monoclinic Ca2LaCu in P21/m / ML-r²SCAN / imaginary relative permittivity (2nk) at 633 nm 11.4
hexagonal TmPdSn in P-62m / ML-r²SCAN / imaginary relative permittivity (2nk) at 633 nm 18.7
Hf2InZn9 in P4/mmm / ML-r²SCAN / imaginary relative permittivity (2nk) at 633 nm 25.8
hexagonal Mn2Cr3Ga4Co3Ag3 in P63mc / ML-r²SCAN / imaginary relative permittivity (2nk) at 633 nm 20.6
rhombohedral YRh2Pt in R-3m / ML-r²SCAN / imaginary relative permittivity (2nk) at 633 nm 28.3
LaZnAl2 in Amm2 / ML-r²SCAN / imaginary relative permittivity (2nk) at 633 nm 29.2
tetragonal Ca2Zn3GaAl4 in P-4m2 / ML-r²SCAN / imaginary relative permittivity (2nk) at 633 nm 27.2
hexagonal AcAl2 in P6/mmm / ML-r²SCAN / imaginary relative permittivity (2nk) at 633 nm 17.1
RuIr4In3 in Cmmm / ML-r²SCAN / imaginary relative permittivity (2nk) at 633 nm 26.0
YPt5Mn2 in I4/mmm / ML-r²SCAN / imaginary relative permittivity (2nk) at 633 nm 27.0
Ca3Sc2Fe21Co3 in P-3m1 / ML-r²SCAN / imaginary relative permittivity (2nk) at 633 nm 19.1
tetragonal PtY4Ag5 in P4/mmm / ML-r²SCAN / imaginary relative permittivity (2nk) at 633 nm 6.9
orthorhombic Cu5Cd2S7 in Imm2 / ML-r²SCAN / imaginary relative permittivity (2nk) at 633 nm 1.5
tetragonal Zr2V2Ir in I4/mmm / ML-r²SCAN / imaginary relative permittivity (2nk) at 633 nm 27.2
Y4Mn3Ru in Pm / ML-r²SCAN / imaginary relative permittivity (2nk) at 633 nm 19.1
cubic La12Cu6Bi in Im-3 / ML-r²SCAN / imaginary relative permittivity (2nk) at 633 nm 16.4